The numbers that follow are not calculations or measurements: all are machine-learned estimates of what the specified method would give. Some random noise has been added.

System: one As atom in place of a host Si atom and an extra Mo atom between lattice sites on neighbouring sites in Si (remark: all defects neutral); functional: ML-estimated HSE06; defect-pair binding energy: 0.49 eV.
In this work, the bulk-to-interface segregation energy for CoSi2 on Si(110) with one Li atom in an interstitial position at the interface (remark: an idealized interface) at the ML-estimated r2SCAN level is -0.8 eV.
ML-estimated HSE06 | P at a site normally held by Ge and Cd on the Ge sublattice in adjacent positions in the SiGe (F-43m) lattice | neutral-state binding energy | 1.4 eV
At the ML-estimated HSE06 level, the pairwise binding energy for Te at a site normally held by As with Cl substituting for As as its nearest neighbour in zinc-blende AlAs (remark: all defects neutral) is 0.1 eV.
Q: What is the ML-estimated HSE06 total binding energy (neutral cluster relative to all its separate neutral parts, positive if bound) for a vacancy with two B and two Se on neighbouring lattice sites in Ge (Fd-3m)? A: 4.44 eV.
With the ML-estimated r2SCAN functional, the best-site segregation energy for substitutional P at the interface of Si(110) with an overlayer of V3Si (remark: an idealized interface) works out to about -0.93 eV.
The ML-estimated HSE06 data give the neutral-pair binding energy for substitutional Ba on the Si site and Ba on the Si sublattice side by side in SiGe as 1.5 eV.
Within ML-estimated HSE06, the pair binding energy for Ag occupying one Mo site next to one N atom in place of a host S atom in bulk 2H-MoS2 (remark: all defects neutral) comes to 0.75 eV.
Our ML-estimated r2SCAN+rVV10 estimate of the separation energy per unit area (after relaxation, impurity kept on the side that minimizes the energy) for ζ-Fe2N-type W2C(101) covered first with 3.5e14 atoms/cm² of S and then with Zn(0001) (remark: this method has passed no lab check, and failed one on pairs that react) is 1.4 J/m².
In this work, the binding energy (cost of moving the two defects far apart, all species neutral) for the nearest-neighbour pair of Be occupying one Zn site and a single vanadium atom replacing Zn in zinc-blende ZnTe at the ML-estimated HSE06 level is 0.7 eV.
Checked the ML-estimated HSE06 binding energy (energy released when two neutral defects form a neutral pair) for a complex of P at a site normally held by Ge and W on the Ge sublattice at nearest-neighbour separation in Ge and got about 1.69 eV.
Question: For Zr at a site normally held by Y as a nearest neighbour of substitutional Ni on the Y site in bixbyite Y2O3, what is the defect-pair binding energy (all species neutral, positive for attraction) in ML-estimated HSE06? Answer: 1.6 eV.
The ML-estimated HSE06 number for the defect-pair binding energy of Pd at a site normally held by Si as a nearest neighbour of Sr on the Si sublattice in SiGe (remark: all defects neutral) is 0.8 eV.
Method: ML-estimated HSE06; property: binding energy; structure: Sn occupying one Zn site paired with one Hf atom in place of a host Zn atom at nearest-neighbour distance in ZnS (F-43m) (remark: all defects neutral); value: 1.4 eV.
Using ML-estimated r2SCAN, we find that the segregation energy (dopant energy at the best interface site minus that inside the semiconductor) for the WSi2/Si(001) interface with the S-on-Si substitution (remark: an idealized interface) is -2.3 eV.
This section concerns litharge-type SnO containing Ag substituting for Sn and interstitial O as nearest neighbours, whose pair binding strength (energy by which the neutral pair lies below its separate neutral constituents) in ML-estimated HSE06 is -0.3 eV.
For a defect pair in SiGe (F-43m) with Al substituting for Ge next to one P atom in place of a host Si atom, the ML-estimated HSE06 pair binding strength (energy by which the neutral pair lies below its separate neutral constituents) is about 1.6 eV.
